Surrogate-model predictions

estimated HSE06 run on diamond cubic Si, Cl on the Si sublattice immediately neighbouring a single F interstitial (remark: shallow levels aren't counted) finished: transition level above valence band (+1/0) = 0.9 eV
surrogate HSE06 run on hafnon, HfSiO4, Si_Hf-Zr_Hf pair (remark: shallow levels aren't counted) finished: E(-2/-3) − E_VBM = 6.62 eV